Compound	Functional	Remark	Result
InSe(0001) [R3m]/SrBi2O4(100) [C2/m] interface	ML-r2SCAN+rVV10 with HSE06 band edges	-	Ev(InSe) - Ev(SrBi2O4) -0.1 eV
YScO3(100) [Pnma]/BaHfN2(001) [P4/nmm] interface	ML-r2SCAN+rVV10 with HSE06 band edges	-	Ev(YScO3) - Ev(BaHfN2) -3.1 eV
PbS(100) [Fm-3m]/GdTaO4(001) [P2/c] interface	ML-r2SCAN+rVV10 with HSE06 band edges	4f levels left out	Ev(PbS) - Ev(GdTaO4) 3.5 eV
CdS(110) [F-43m]/PdP2O6(010) [Pmna] interface	ML-r2SCAN+rVV10 with HSE06 band edges	-	Ev(CdS) - Ev(PdP2O6) 1.6 eV
Ba2NF(0001) [R-3m]/YPO4(110) [I41/amd] interface	ML-r2SCAN+rVV10 with HSE06 band edges	-	Ev(Ba2NF) - Ev(YPO4) 4.8 eV
Ba3As2O8(0001) [R-3m]/CaCd2P2(0001) [P-3m1] interface	ML-r2SCAN+rVV10 with HSE06 band edges	-	Ev(Ba3As2O8) - Ev(CaCd2P2) -3.5 eV
GaAsO4(01-12) [P3121]/Sr3GeO(100) [Pnma] interface	ML-r2SCAN+rVV10 with HSE06 band edges	-	Ev(GaAsO4) - Ev(Sr3GeO) -4.7 eV
Ba4Sb2O(001) [I4/mmm]/HfO2(111) [Fm-3m] interface	ML-r2SCAN+rVV10 with HSE06 band edges	-	Ev(Ba4Sb2O) - Ev(HfO2) 4.0 eV
Ca3BN3(110) [P4/mmm]/CaHCl(001) [P4/nmm] interface	ML-r2SCAN+rVV10 with HSE06 band edges	-	Ev(Ca3BN3) - Ev(CaHCl) 4.2 eV
AlInP2(100) [P-4m2] [zincblende (110)]/ZnS(100) [F-43m] interface	ML-r2SCAN+rVV10 with HSE06 band edges	-	Ev(AlInP2) - Ev(ZnS) 0.9 eV
Bi2MgO6(110) [P42/mnm]/ZnS(110) [F-43m] interface	ML-r2SCAN+rVV10 with HSE06 band edges	-	Ev(Bi2MgO6) - Ev(ZnS) -1.1 eV
InGaP2(001) [P-4m2] [zincblende (100)]/Cu2CdSiS4(010) [Pmn21] interface	ML-r2SCAN+rVV10 with HSE06 band edges	-	Ev(InGaP2) - Ev(Cu2CdSiS4) 0.9 eV
CuBr(100) [F-43m]/La4Ti3O12(10-14) [R-3] interface	ML-r2SCAN+rVV10 with HSE06 band edges	-	Ev(CuBr) - Ev(La4Ti3O12) 2.1 eV
HfO2(100) [P42/nmc]/CuInS2(110) [I-42d] interface	ML-r2SCAN+rVV10 with HSE06 band edges	-	Ev(HfO2) - Ev(CuInS2) -2.9 eV
ScNiSb(110) [F-43m]/Ga2O3(100) [C2/m] interface	ML-r2SCAN+rVV10 with HSE06 band edges	-	Ev(ScNiSb) - Ev(Ga2O3) 4.0 eV
KPrTe2(10-14) [R-3m]/BaAu2O4(112) [I41/a] interface	ML-r2SCAN+rVV10 with HSE06 band edges	4f levels left out	Ev(KPrTe2) - Ev(BaAu2O4) 1.4 eV